Neural-network predictions for real and hypothetical materials

amorphous As12Ge8Si14Se36Te30 was studied in ML-r2SCAN+D3 (remark: a learned potential made the glass), where its energy of formation (E_form) equals -0.11 eV atom⁻¹. amorphous 92.5SiO2·7.5La2O3 was studied in ML-DFT-r2SCAN (remark: a learned potential made the glass), where its energy of formation (E_form) equals -3.03 eV atom⁻¹. Within ML-DFT-r2SCAN, amorphous Si0.8Y0.2O1.382N0.345 (remark: a learned potential made the glass) is found to have an energy of formation (E_form) of -2.65 eV atom⁻¹. amorphous 73.4SiO2·26.6Y2O3 was studied in ML-DFT-r2SCAN (remark: a learned potential made the glass), where its energy of formation (E_form) equals -3.29 eV atom⁻¹.